At the ML-r2SCAN meta-GGA level, glassy La₀.₃₉Hf₀.₃₁Zr₀.₁₉Te₀.₁₁Ox (remark: a learned potential made the glass) shows a static dielectric constant of 21.6.
According to ML-r2SCAN meta-GGA, glassy Ge–Sb–Se–S (8 at.% Ge, 16 at.% Sb, 21 at.% Se and 55 at.% S) (remark: a learned potential made the glass) has a static dielectric constant of 10.9.
According to ML-r2SCAN meta-GGA, amorphous Hf40Te60 (remark: a learned potential made the glass) has a static dielectric constant of 19.3.
At the ML-r2SCAN meta-GGA level, glassy Y–Se (16 at.% Y and 84 at.% Se) (remark: a learned potential made the glass) shows a static dielectric constant of 12.2.